Estimates for ideal, clean interfaces

[ML-estimated r2SCAN+rVV10] MgCu2-type ZrW2(110) on a tetragonal CdSnAs2(110) substrate (remark: this method failed a lab check: work of separation): work of separation per unit area = 3.05 J/m²
[ML-estimated r2SCAN+rVV10] orthorhombic Si2N2O(010) on an orthorhombic TlAgTe(001) substrate: work of separation per unit area = 1.05 J/m²
[ML-estimated r2SCAN+rVV10] Co(0001) deposited on MoC(10−10) (remark: this method has passed no lab check, and failed one on pairs that react): interface separation energy = 4.73 J/m²
[ML-estimated r2SCAN+rVV10] chalcopyrite CuBS2(110) on a tetragonal Rb2CaH4(001) substrate: work of separation per unit area = 0.37 J/m²
[ML-estimated r2SCAN+rVV10] tetragonal HfH2(101) on a fcc Cu(100) substrate: work of separation per unit area = 2.55 J/m²
[ML-estimated r2SCAN+rVV10] monoclinic Cu6Sn5(110) on a rhombohedral Bi(01-15) substrate: work of separation per unit area = 0.94 J/m²
[ML-estimated r2SCAN+rVV10] monoclinic Co2Al9(001) on a rock-salt NbN(100) substrate: work of separation per unit area = 2.17 J/m²
[ML-estimated r2SCAN+rVV10] Y(0001) on Sr-ended SrVO3(001) (cubic perovskite structure) (remark: this method has passed no lab check, and failed one on pairs that react): interface separation energy = 1.36 J/m²
[ML-estimated r2SCAN+rVV10] CuPd(110) deposited on W2C(111) (remark: this method has passed no lab check, and failed one on pairs that react): interface separation energy = 3.66 J/m²
[ML-estimated r2SCAN+rVV10] Nb(110) deposited on Sn-terminated SrSnO3(010) (remark: this method failed a lab check: a work of adhesion's change between two substrates): interface separation energy = 4.11 J/m²
[ML-estimated r2SCAN+rVV10] 3C-Ag(100) on a chalcopyrite AgInTe2(001) substrate (remark: this method failed a lab check: work of separation): work of separation per unit area = 1.36 J/m²
[ML-estimated r2SCAN+rVV10] Fm-3m Co2FeAl(111) on P-3m1 Nd2O2S(0001) (remark: this method failed a lab check: work of separation): work of separation per unit area = 2.27 J/m²
[ML-estimated r2SCAN+rVV10] orthorhombic PtSi(101) on a cubic PbS(110) substrate (remark: this method failed a lab check: work of separation): work of separation per unit area = 1.1 J/m²
[ML-estimated r2SCAN+rVV10] bct In(101) on a rhombohedral Ba3As2O8(0001) substrate (remark: this method failed a lab check: work of separation): work of separation per unit area = 0.37 J/m²
[ML-estimated r2SCAN+rVV10] orthorhombic Mo2C(101) on a hexagonal Zr(10-11) substrate: work of separation per unit area = 4.71 J/m²
[ML-estimated r2SCAN+rVV10] tetragonal HfH2(101) on a monoclinic ZnV2O6(001) substrate (remark: this method failed a lab check: work of separation): work of separation per unit area = 1.95 J/m²